Estimates for ideal, clean interfaces

| formula | functional | remark | result |
|---|---|---|---|
| SrNbO3(010)/terbium(10-10) junction | ML-predicted r2SCAN+rVV10 | - | work of separation per unit area 2.85 J m⁻² |
| hafnium diboride (10-11)/ruthenium aluminide (110) junction | ML-predicted r2SCAN+rVV10 | - | work of separation per unit area 4.65 J m⁻² |
| hafnium tritelluride (001)/Mn5Ge3(10-10) junction | ML-predicted r2SCAN+rVV10 | - | work of separation per unit area 0.97 J m⁻² |
| LaZn5(0001)/chrome carbide (001) junction | ML-predicted r2SCAN+rVV10 | - | work of separation per unit area 3.24 J m⁻² |
| vanadium phosphide (10-10)/lithium(100) junction | ML-predicted r2SCAN+rVV10 | - | work of separation per unit area 1.98 J m⁻² |
| palladium ditelluride (0001)/molybdenum trioxide (100) junction | ML-predicted r2SCAN+rVV10 | this method failed a lab check: work of separation | work of separation per unit area 0.33 J m⁻² |
| SRO(010)/silver(100) junction | ML-predicted r2SCAN+rVV10 | - | work of separation per unit area 1.81 J m⁻² |
| Im-3m W(110) on Fm-3m Li3Sb(100) | ML-predicted r2SCAN+rVV10 | this method failed a lab check: work of separation | work of separation per unit area 1.93 J m⁻² |
| nickel monoaluminide (110)/MoSi-terminated trimolybdenum silicide (001) interface | ML-predicted r2SCAN+rVV10 | this method has passed no lab check, and failed one on pairs that react | interface separation energy 3.52 J m⁻² |
| Zr3AlN(001)/nickel disilicide (111) junction | ML-predicted r2SCAN+rVV10 | - | work of separation per unit area 2.87 J m⁻² |
| I41/amd Mo2N(100) on Pm-3m YPd3(100) | ML-predicted r2SCAN+rVV10 | - | work of separation per unit area 3.82 J m⁻² |
| silver(111)/silicon ditelluride (10-10) junction | ML-predicted r2SCAN+rVV10 | - | work of separation per unit area 0.91 J m⁻² |
| titanium monosilicide (001)/hexagonal zinc sulfide (10-10) [4H polytype] junction | ML-predicted r2SCAN+rVV10 | this method failed a lab check: work of separation | work of separation per unit area 1.31 J m⁻² |
| AgMg(110)/vanadium pentoxide (001) interface | ML-predicted r2SCAN+rVV10 | this method failed a lab check: a work of adhesion's change between two substrates | interface separation energy 2.02 J m⁻² |
| tetragonal barium titanate (100)/barium zirconate (110) junction | ML-predicted r2SCAN+rVV10 | - | work of separation per unit area 1.98 J m⁻² |
| Cu3Al(001)/neodymium(0001) junction | ML-predicted r2SCAN+rVV10 | - | work of separation per unit area 2.61 J m⁻² |
| titanium digermanide (111)/niobium arsenide (001) junction | ML-predicted r2SCAN+rVV10 | - | work of separation per unit area 3.49 J m⁻² |
| TbMg(110)/tantalum(110) junction | ML-predicted r2SCAN+rVV10 | - | work of separation per unit area 2.79 J m⁻² |
| I4/mmm In(101) on Pnma LaRhO3(110) | ML-predicted r2SCAN+rVV10 | this method failed a lab check: work of separation | work of separation per unit area 2.23 J m⁻² |
| nickel monoaluminide (110)/TiAl-terminated Ti3AlC(111) interface | ML-predicted r2SCAN+rVV10 | this method has passed no lab check, and failed one on pairs that react | interface separation energy 3.65 J m⁻² |
| rubidium selenide (110)/strontium pyroniobate (010) junction | ML-predicted r2SCAN+rVV10 | - | work of separation per unit area 0.7 J m⁻² |
| HfIr3(100)/PtSb(10-10) junction | ML-predicted r2SCAN+rVV10 | - | work of separation per unit area 2.99 J m⁻² |
| Fm-3m ThO2(110) on P213 RuGe(110) | ML-predicted r2SCAN+rVV10 | - | work of separation per unit area 1.03 J m⁻² |
| tungsten disilicide (101)/NaMgAs(101) junction | ML-predicted r2SCAN+rVV10 | this method failed a lab check: work of separation | work of separation per unit area 1.18 J m⁻² |
| Pnma Ni2Si(001) on Im-3m Na(100) | ML-predicted r2SCAN+rVV10 | - | work of separation per unit area 1.56 J m⁻² |
| titanium trialuminide (001)/Ta3AlC2(0001) junction | ML-predicted r2SCAN+rVV10 | - | work of separation per unit area 4.79 J m⁻² |
| Al3Sc(111) on Al2O3(01−12) (corundum structure) | ML-predicted r2SCAN+rVV10 | this method failed a lab check: a work of adhesion's change between two substrates | interface separation energy 1.28 J m⁻² |
| beryllium(0001)/calcium titanate (001) interface | ML-predicted r2SCAN+rVV10 | this method failed a lab check: a work of adhesion's change between two substrates | interface separation energy 1.07 J m⁻² |
| titanium nitride (001)/zinc blende-type boron nitride (110) interface | ML-predicted r2SCAN+rVV10 | this method failed its lab check | interface separation energy 1.06 J m⁻² |
| molybdenum diboride (01-12)/potassium antimonide (10-10) junction | ML-predicted r2SCAN+rVV10 | this method failed a lab check: work of separation | work of separation per unit area 1.27 J m⁻² |
| TaMoN(001)/lead zirconate (001) junction | ML-predicted r2SCAN+rVV10 | this method failed a lab check: work of separation | work of separation per unit area 2.16 J m⁻² |
| Cu3Au(111) on Al-ended AlB2(0001) (aluminium diboride structure) | ML-predicted r2SCAN+rVV10 | this method has passed no lab check, and failed one on pairs that react | interface separation energy 3.09 J m⁻² |